All results below come from a machine-learned surrogate that estimates what the named method would give; none is a calculation or measurement. Some random noise has been added.

The predicted work of separation after relaxation for the TiN(001)/WB(112) stack with a sheet density of 2.6e14 B atoms per cm² between the layers (remark: not checked against measurements), using estimated r2SCAN meta-GGA, is about 1.7 J/m2.
Going by estimated HSE06 hybrid DFT, the binding energy (positive if they attract) (between neutral defects) for the (Mn_Ge + O_Si) complex in zincblende SiGe (ordered arrangement of the alloy atoms) should be 2.2 eV.
At the estimated HSE06 hybrid DFT level, the binding energy Eb (neutral defects, energy released on pairing) for Cl on Si's site next to interstitial Cr in diamond cubic Si (Fd-3m) is about 2.1 eV.
Within the estimated r2SCAN meta-GGA approximation, the segregation energy (final minus initial energy as the dopant leaves the semiconductor interior for the best interface site) for Pt5Ga3 on Si(001) with the Na interstitial at the interface (remark: an idealized interface) takes the value -1.98 eV.
The estimated HSE06 hybrid DFT result for the binding energy of the complex for neutral pair from neutral constituents (positive = bound) of the Pd-Sr pair (Pd(i)–Sr(La)) in A-lanthanum sesquioxide is about 3.79 eV.
For the segregation energy per dopant atom for a single Mg atom replacing Si at the W/Si(110) interface (remark: an idealized interface), the estimated r2SCAN meta-GGA value is -2.4 eV.
The relaxed separation work (lower of the values for leaving the impurity on the film or on the substrate) for Os(0001) on Ni2Si(210) with Cl at a dose of 1.4e15 cm^-2 where the two meet (remark: this method has passed no lab check, and failed one on pairs that react), according to estimated r2SCAN+rVV10, is 2.25 J/m2.
The estimated r2SCAN meta-GGA interface segregation energy (referenced to the dopant inside the semiconductor, negative if the best interface site attracts it) for substitutional Zn sitting between the Pt2Sn3 film and the Si(001) surface (remark: an idealized interface) is about -2.02 eV.
